ML-HSE06 hybrid DFT predicts that the (101) surface of Cd4Te3Se (I-42m) (from the bulk band edges) has an ionization energy of 5.96 eV.
ML-HSE06 hybrid DFT predicts that a (110) slab of orthorhombic CaO4Ta2 (Pbcm) (from the bulk band edges) has an ionization energy of 3.92 eV.
ML-r2SCAN+U predicts that a (011) slab of monoclinic B4O7Zn (P2_1/c) (from the bulk band edges) has an ionization energy of 7.89 eV.
ML-r2SCAN meta-GGA predicts that a (114) slab of orthorhombic Cu2Hf2O5 (Immm) (from the bulk band edges) has an ionization energy of 4.83 eV.
ML-r2SCAN+U predicts that a (001) slab of orthorhombic NiO5Si2 (Cmcm) (from the bulk band edges) has an ionization energy of 7.34 eV.
ML-r2SCAN+U gives a (100) slab of tetragonal ordered Y2NiSe0.5S3.5 (P4_2/mbc) (from the bulk band edges) an ionization energy of 5.25 eV.
ML-r2SCAN meta-GGA gives the (10-12) surface of K3Li2PtF9 (P-3m1) (from the bulk band edges) an ionization energy of 7.38 eV.
ML-r2SCAN+U predicts that a (110) slab of tetragonal GeNiO6W (P4_2nm) (from the bulk band edges) has an ionization energy of 8.07 eV.
ML-r2SCAN meta-GGA predicts that the (001) surface of CaTaF7 (P21/m) (from the bulk band edges) has an ionization energy of 10.42 eV.
ML-HSE06 hybrid DFT gives the (100) surface of Ba3AlAs3 (Cmce) (from the bulk band edges) an ionization energy of 3.23 eV.
ML-r2SCAN+rVV10 gives a (10-11) slab of trigonal Bi2Ca2Sr (P-3m1) (from the bulk band edges) an ionization energy of 3.43 eV.
ML-r2SCAN meta-GGA predicts that a (101) slab of tetragonal BaFMnP (P4/nmm) (from the bulk band edges) has an ionization energy of 3.86 eV.
ML-r2SCAN+rVV10 gives a (11-20) slab of rhombohedral ordered ZnTe0.25S0.75 (R3m) (from the bulk band edges) an ionization energy of 4.92 eV.
ML-HSE06 hybrid DFT predicts that the (201) surface of AgMn2InTe4 (I-42m) (from the bulk band edges) has an ionization energy of 6.08 eV.
ML-HSE06 hybrid DFT gives a (101) slab of monoclinic B3KO9Zn4 (P2/c) (from the bulk band edges) an ionization energy of 7.34 eV.
ML-r2SCAN meta-GGA predicts that the (010) surface of C5H9N9 (P21/m) (from the bulk band edges) has an ionization energy of 6.33 eV.
ML-r2SCAN+rVV10 gives the (100) surface of Bi2Al4S9 (P21/m) (from the bulk band edges) an ionization energy of 5.96 eV.
ML-HSE06 hybrid DFT gives the (0001) surface of NaAlO2 (R-3m) (from the bulk band edges) an ionization energy of 3.18 eV.
ML-HSE06 hybrid DFT gives a (010) slab of monoclinic La4N2O2S (C2/m) (from the bulk band edges) an ionization energy of 3.40 eV.
ML-r2SCAN meta-GGA predicts that the (100) surface of CaCu3Ga2Nb2O12 (Pn-3) (from the bulk band edges) has an ionization energy of 5.85 eV.
ML-r2SCAN meta-GGA gives a (110) slab of orthorhombic Gd4MgO7 (Pmn2_1) (from the bulk band edges) an ionization energy of 5.05 eV.
ML-r2SCAN+rVV10 predicts that the (010) surface of MgMnZn6Te8 (P-1) (from the bulk band edges) has an ionization energy of 5.46 eV.
ML-HSE06 hybrid DFT predicts that a (100) slab of monoclinic Cs2Fe(SO4)2·6H2O (P2_1/c) (from the bulk band edges) has an ionization energy of 5.02 eV.
ML-r2SCAN+rVV10 gives the (101) surface of Ga4SnAs2Se (I-42m) (from the bulk band edges) an ionization energy of 4.93 eV.
ML-r2SCAN meta-GGA predicts that a (10-14) slab of rhombohedral InNaSe2 (R-3m) (from the bulk band edges) has an ionization energy of 5.46 eV.
ML-HSE06 hybrid DFT gives a (010) slab of orthorhombic O3PbZn2 (Cmc2_1) (from the bulk band edges) an ionization energy of 6.20 eV.
ML-r2SCAN meta-GGA gives a (103) slab of tetragonal Ba2F2MgO2 (I4/mmm) (from the bulk band edges) an ionization energy of 3.42 eV.
ML-HSE06 hybrid DFT gives a (110) slab of orthorhombic As3BaO12Sb3 (Imma) (from the bulk band edges) an ionization energy of 6.12 eV.
ML-HSE06 hybrid DFT predicts that a (100) slab of cubic O2Zr (Pa-3) (from the bulk band edges) has an ionization energy of 8.29 eV.
ML-r2SCAN meta-GGA predicts that a (010) slab of orthorhombic PdPtS2 (Pmna) (from the bulk band edges) has an ionization energy of 5.91 eV.
ML-r2SCAN meta-GGA gives the (111) surface of SrF2 (Fm-3m) (from the bulk band edges) an ionization energy of 8.41 eV.
ML-r2SCAN meta-GGA gives a (107) slab of tetragonal I2OV2 (I4/mmm) (from the bulk band edges) an ionization energy of 4.58 eV.